Estimated by a model fitted to DFT

β-Si3N4, C replacing a N atom paired with Ga substituting for Si
functional: surrogate HSE06
charge-conserving binding energy for C_N(0) + Ga_Si(-1) → C_N–Ga_Si(-1): -0.05 eV

HfZrO4 (space group Pc), substitutional Mg on the Zr sublattice paired with the Hf vacancy, an ordered alloy
functional: ML-HSE06
charge-conserving binding energy for Mg_Zr(-2) + v_Hf(-4) → Mg_Zr–v_Hf(-6): -0.91 eV

β-Ga2O3, N on the O sublattice and Fe at an interstitial site side by side
functional: ML-estimated HSE06
binding energy (positive if they attract) (N_O(-1) + Fe_i(+1) → N_O–Fe_i(0)): 0.66 eV

α-Al2O3, iron at an aluminum site next to gallium replacing an aluminum atom
functional: ML-predicted HSE06
stabilization energy of the pair in Fe_Al(-1) + Ga_Al(0) → Fe_Al–Ga_Al(-1): 0.02 eV

zircon, ZrSiO4, P on Zr's site next to W on Zr's site
functional: estimated HSE06
binding energy when E_F lies at the valence band's top: -0.31 eV

crystalline InGaZnO4, with Ga and Zn ordered in rows, one O atom in an interstitial position directly beside one Re atom in place of a host In atom
functional: ML-estimated HSE06
binding energy (positive if they attract) (Re_In(+1) + O_i(0) → Re_In–O_i(+1)): 1.54 eV

wurtzite ZnO, C interstitial next to an extra, interstitial Zn atom
functional: ML-estimated HSE06
association energy for C_i(+2) + Zn_i(+2) → C_i–Zn_i(+4): -1.61 eV

Ge-I, Cl_Ge-Se_Ge pair
functional: ML-predicted HSE06
neutral binding energy: 2.24 eV

rhombohedral LaAlO3, 1NN complex of the N interstitial with substitutional Ta on the Al site
functional: surrogate HSE06
complex binding energy with E_F at mid-gap: 0.96 eV

wurtzite AlN (space group P63mc), first-neighbour pair formed by Cd at a site normally held by Al and a single S atom replacing N
functional: estimated HSE06
binding energy (positive if they attract) (Cd_Al(0) + S_N(+1) → Cd_Al–S_N(+1)): 0.26 eV

diamond (C), Au on the C sublattice in the first coordination shell of the Si-on-C substitution
functional: ML-estimated HSE06
binding energy (positive if they attract) (Au_C(0) + Si_C(0) → Au_C–Si_C(0)): 1.1 eV

monoclinic HfO2 (space group P21/c), Sc on Hf's site next to Si on Hf's site
functional: ML-HSE06
association energy for Sc_Hf(-1) + Si_Hf(-2) → Sc_Hf–Si_Hf(-3): -0.19 eV

bromellite (BeO), substitutional N on the O site and the V_Be defect on neighbouring sites
functional: ML-estimated HSE06
pair binding energy at total charge -1: 1.93 eV

α-quartz SiO2 (space group P3221), single H interstitial paired with Nb at a site normally held by Si at nearest-neighbour distance
functional: ML-estimated HSE06
binding energy for all-neutral constituents: 2.48 eV

diamond cubic Si (space group Fd-3m), Pd_Si-Cu_i pair
functional: ML-estimated HSE06
binding energy with the Fermi level at the conduction band's bottom: 1.05 eV

monoclinic ZrO2 (space group P21/c), complex of an I_O substitution and substitutional tungsten on the zirconium sublattice
functional: estimated HSE06
fixed-charge binding energy (q = +2): 0.16 eV